compound, space group, functional, plasmonic quality −ε1/ε2 at 633 nm
rhombohedral Sn3Mo4, R-3, ML-r²SCAN, 0.00
rhombohedral Ca2Y4Mg2InP2Ru, R-3m, ML-r²SCAN, 0.04
monoclinic Y6CSe3S2, C2/m, ML-r²SCAN, 0.42
trigonal Ru10Cu3Fe5Mg6Li12, P3m1, ML-r²SCAN, 0.23
cubic BiPdHf6, Pm-3, ML-r²SCAN, 0.44
trigonal NiFe2Y5, P3m1, ML-r²SCAN, 0.08
monoclinic Pd6Ag30La2Ca, P2_1/m, ML-r²SCAN, 1.17
tetragonal Ni5AsP, P4/mmm, ML-r²SCAN, 0.17
Ru3C2As, P63/mmc, ML-r²SCAN, 0.02
Sr2Cu3Mo5, Ibam, ML-r²SCAN, 0.02
trigonal Rh5Pd3Fe2V, P3m1, ML-r²SCAN, 0.41
hexagonal ZnCuTb, P6_3mc, ML-r²SCAN, 0.65
tetragonal RhCu2Sr4, I4/m, ML-r²SCAN, 0.31
monoclinic Zr3Mo2YN6, C2/m, ML-r²SCAN, 0.20
tetragonal In8RhSc2, P4/mmm, ML-r²SCAN, 0.21
orthorhombic InRh5Mg6, Immm, ML-r²SCAN, 0.59
Ir5B3, I4/mcm, ML-r²SCAN, 0.18
tetragonal FeAgMg2Ba, I4mm, ML-r²SCAN, 0.49
tetragonal GaPt2Ca3, P4/mmm, ML-r²SCAN, 1.19
monoclinic Al2ZnPt3, P2_1/m, ML-r²SCAN, 0.39
tetragonal Tl2Sn2Pt, P4_2/mnm, ML-r²SCAN, 0.52
cubic AlCo4Ti, F-43m, ML-r²SCAN, 0.17
hexagonal PdDyGe, P-62m, ML-r²SCAN, 0.00
monoclinic Sr3Ag7Y2, P2/m, ML-r²SCAN, 0.69
rhombohedral Ag5In8ScCaSr, R3m, ML-r²SCAN, 0.61
orthorhombic Cu5Ca2Si3, Ibam, ML-r²SCAN, 0.87
tetragonal RuRh2Cr, P4/mmm, ML-r²SCAN, 0.37
orthorhombic Ga10Al3Ta18Si5, Immm, ML-r²SCAN, 0.00
Ti2Pd2Cu3, C2/m, ML-r²SCAN, 0.00
monoclinic Pt3CoMn2, C2, ML-r²SCAN, 0.06
RhFeNb2, R3m, ML-r²SCAN, 0.17
Zr12PdIn3, P4/mmm, ML-r²SCAN, 0.30